Machine-learning estimates for possibly hypothetical materials (not simulated directly)

We ran ML-HSE06 on an As-on-Ga antisite defect ($\mathrm{As_{Ga}}$) in ordered GaAs$_{0.5}$P$_{0.5}$ (P-4m2) (remark: further charges may be stable) and found that its transition level above valence band (+1/0) is 0.93 eV.
When Si at the Zn position ($\mathrm{Si_{Zn}}$) in zinc gallium telluride (I-4) is calculated with ML-r²SCAN+rVV10 with HSE06 band edges (remark: further charges may be stable), the transition level above valence band (+1/0) is 0.99 eV.
We ran ML-r²SCAN with HSE06 band edges on Se on F's site in K5Y2Si4O13F (P21/m) (remark: further charges may be stable) and found that its transition level above valence band (+1/0) is 0.92 eV.
When interstitial Te in Hg3TeSe2 (Cc) is calculated with ML-r²SCAN+rVV10 with HSE06 band edges (remark: further charges may be stable), the transition level above valence band (+1/0) is 0.09 eV.
We ran ML-HSE06 on F on Se's site in CaSiAg2Se2S2 (Pmmn) (remark: further charges may be stable) and found that its transition level above valence band (+1/0) is 1.38 eV.
We ran ML-r²SCAN with HSE06 band edges on N vacancy in NiFeON (Pca21) (remark: further charges may be stable) and found that its transition level above valence band (+1/0) is 1.29 eV.
We ran ML-r²SCAN with HSE06 band edges on Sb at the Ge position ($\mathrm{Sb_{Ge}}$) in celsian-type BaAl$_{2}$Ge$_{2}$O$_{8}$ (remark: further charges may be stable) and found that its transition level above valence band (+1/0) is 3.76 eV.
We ran ML-r²SCAN with HSE06 band edges on Cr at the Zn position ($\mathrm{Cr_{Zn}}$) in zinc silicon nitride (Pna2$_{1}$) (remark: further charges may be stable) and found that its transition level above valence band (+1/0) is 2.50 eV.
We ran ML-r²SCAN+rVV10 with HSE06 band edges on Y at the Ag position ($\mathrm{Y_{Ag}}$) in Ag$_{4}$TiS$_{4}$ (I-42m) (remark: further charges may be stable) and found that its transition level above valence band (+1/0) is 1.64 eV.
When a native Ca interstitial ($\mathrm{Ca_{i}}$) in Ca$_{3}$BiN (P6$_{4}$22) is calculated with ML-HSE06 (remark: further charges may be stable), the transition level above valence band (+1/0) is 1.10 eV.
We ran ML-r²SCAN with HSE06 band edges on a missing P atom ($\mathrm{v_{P}}$) in Na$_{2}$AgAlP$_{2}$ (Ibam) (remark: further charges may be stable) and found that its transition level above valence band (+1/0) is 1.19 eV.
When Mn at the Sc position ($\mathrm{Mn_{Sc}}$) in Sr$_{2}$Sc$_{2}$O$_{5}$ (Ima2) is calculated with ML-HSE06 (remark: further charges may be stable), the transition level above valence band (+1/0) is 1.23 eV.